ML-HSEsol gives Ba3MgGeP4 in C2 a net magnetic moment of 0.000 μB per atom. ML-HSE06 gives Sr7K8Cr(AsH4)8 in P1 a net magnetic moment of 0.036 μB per atom.